According to ML-r2SCAN+rVV10 with HSE06 band edges, InSe (0001) [P$\bar{6}$m2] with a cubic CdS (110) overlayer has a valence offset (film less substrate) of -0.73 eV.
According to an ML model of a learned potential, amorphous La53As40Al7 oxide has a density of 5.16 g/cm³.
At the ML-hybrid DFT (HSE06) level, CaHf2Mn4ZnO10 in P42mc shows an estimated band gap of 2.85 eV.
At the ML-r2SCAN with HSE06 band edges level, GaN (10$\bar{1}$0) covered by VNi$_{2}$Ga (remark: this method failed a lab check) shows an electron barrier of 0.89 eV.
At the ML-r2SCAN+U on a learned potential's paths level, oxygen vacancy (V$_{\mathrm{O}}$) diffusion in perovskite FeCaO$_{3}$ in Pnma (path: the easiest) shows a migration barrier of 0.78 eV.
At the ML-HSE06 + spin-orbit coupling level, Al0.125Ga0.875As0.5625Sb0.4375/Al0.3125Ga0.6875Sb on InAs(001) (remark: this method failed a lab check) shows a hole barrier from the first layer into the second of -0.06 eV.
At the ML-G0W0 with spin-orbit coupling level, MgCaO2 in Pmc21 shows an estimated band gap of 6.19 eV.
At the ML-RPBE level, tetragonal spinel Mn$_{2}$CuO$_{4}$ (110) shows an adsorption energy of H by RPBE of -0.61 eV.
At the ML-DFT (r2SCAN) level, Mg$_{5}$Rh$_{6}$Y in Cmmm shows a formation energy of -0.56 eV/atom.
According to ML-DFT (r2SCAN), Al$_{2}$Dy$_{3}$ (100) in P4$_{2}$/mnm has a surface energy of 1.23 J/m2.
At the ML-r2SCAN+rVV10 level, PdRuSr in P4/nmm shows a formation energy of -0.18 eV/atom.
According to ML-r2SCAN+rVV10, InMgSc$_{3}$ in Cmcm has a mean linear thermal expansion at 300 K of 12.0 ppm/K.